These calculated values have been blurred a little, so none is exact

| formula | space group | case | method | remark | result |
|---|---|---|---|---|---|
| HfZrO4 | Pc, no. 7 | (Ga_Hf + Sc_Hf) complex, an ordered alloy | approximate HSE | the host may rearrange around Ga_Hf–Sc_Hf(0) | E_bind (neutral pair from neutral constituents, > 0 is attractive) 0.94 eV |
| diamond cubic Si | Fd-3m | Sn on Si's site next to Te on Si's site | approximate HSE | - | E_bind (Sn_Si^{0} + Te_Si^{2+} -> (Sn_Si-Te_Si)^{2+}, > 0 is attractive) -0.03 eV |
| wurtzite GaN | - | (C_Ga + Li_Ga) complex | approximate HSE | - | E_bind (C_Ga^{+} + Li_Ga^{0} -> (C_Ga-Li_Ga)^{+}, > 0 is attractive) 1.31 eV |
| quartz (SiO2) | P3_221, no. 154 | (C_Si + Sn_Si) complex | approximate HSE | - | E_bind (C_Si^{+} + Sn_Si^{0} -> (C_Si-Sn_Si)^{+}, > 0 is attractive) 0.57 eV |